Learned estimates of DFT results for possibly hypothetical materials.

Within ML-DFT (r2SCAN), cubic Ti₂FeAu₂ (space group Ia-3d, No. 230) is found to have a mean field temperature of 691 K.
Within ML-DFT (r2SCAN), rhombohedral CaLa₂IrO₆ (space group R32, No. 155) is found to have a mean field temperature of 18.4 K.